Estimated by a model fitted to DFT

ML-HSE06 predicts that the complex formed by substitutional Sn on the Zn site and a Li interstitial defect in wurtzite ZnO (P6_3mc) has an Eb (Fermi level at the valence band maximum, positive means attraction) of -0.95 eV.